In place of calculations or measurements, all entries below give a machine-learned model's estimate of what the named method would yield. Some random noise has been added.

The ML-predicted r2SCAN data give the segregation energy (negative when the best interface site is more stable than a site inside the semiconductor) for B at an interstitial site at the buried interface of Nb-covered Si(001) (remark: an idealized interface) as -4.0 eV.
For Ru at an interstitial site placed at the W (bcc)-on-Si(111) interface (remark: an idealized interface), the ML-predicted r2SCAN interfacial dopant segregation energy is -2.5 eV.
The ML-predicted r2SCAN number for the interfacial dopant segregation energy of the Zn-on-Si substitution at the interface of TiPdGe on Si(001) (remark: an idealized interface) is -2.02 eV.
For an interstitial Pt atom placed at the Yb3Si5-on-SiGe(001) interface (remark: an idealized interface), the ML-predicted r2SCAN segregation energy per atom (most stable interface position minus a position inside the semiconductor) is -4.02 eV.
Q: What is the ML-predicted r2SCAN interfacial dopant segregation energy for the N interstitial at the buried interface of Yb (fcc)-covered Si(001) (remark: an idealized interface)? A: -2.8 eV.
